Surrogate-model predictions

Ho(101̄1) on top of Li₃P(0001)
functional: ML-r²SCAN+rVV10
remark: this method failed a lab check: work of separation
work of separation (WoS): 1.16 J/m^2

Ni₃N(0001) on top of BiTi₈O₇(010)
functional: ML-r²SCAN+rVV10
work of separation (WoS): 3.04 J/m^2

Sc₂C(0001) on top of TiAl(101)
functional: ML-r²SCAN+rVV10
work of separation (WoS): 3.05 J/m^2

AuZn(100) on top of LiTl(100)
functional: ML-r²SCAN+rVV10
work of separation (WoS): 1.96 J/m^2

RbTbSe₂(0001) on top of ε-GaSe(0001)
functional: ML-r²SCAN+rVV10
work of separation (WoS): 0.19 J/m^2

Fe₂B(101) on top of TaS₃(101̄)
functional: ML-r²SCAN+rVV10
work of separation (WoS): 1.45 J/m^2

Ce(111) on ZrSiO4(101) (zircon structure)
functional: ML-r²SCAN+rVV10
remark: this method failed a lab check: a work of adhesion's change between two substrates
interfacial cleavage energy: 2.06 J/m^2

Fd-3m Si(111) on Ibam SiSe2(100)
functional: ML-r²SCAN+rVV10
work of separation (WoS): 0.45 J/m^2

Fddd Ag2SeO4(001) on P42/ncm AuI(001)
functional: ML-r²SCAN+rVV10
work of separation (WoS): 0.3 J/m^2

V₈N(110) on top of CoPt(100)
functional: ML-r²SCAN+rVV10
work of separation (WoS): 5.24 J/m^2

RuO₂(110) on top of Nb₅B₆(010)
functional: ML-r²SCAN+rVV10
work of separation (WoS): 5.34 J/m^2

NiAl(110) on C54-structured TiSi₂(001)
functional: ML-r²SCAN+rVV10
remark: this method has passed no lab check, and failed one on pairs that react
interfacial cleavage energy: 3.17 J/m^2